Predictions of a model fitted to DFT for real and hypothetical materials (not simulated directly).

Formula, Symmetry, System, Functional, ΔE for site exchange of a nearby atom pair [eV]
La2CdIn5 intermetallic, "P4/mmm, no. 123", "In_La + La_In antisite pair, charge: 0", ML-r2SCAN+rVV10, 1.81
Nb3Cu, Pm-3n, "Cu and Nb on each other's sites, charge: 0", ML-r2SCAN, 0.26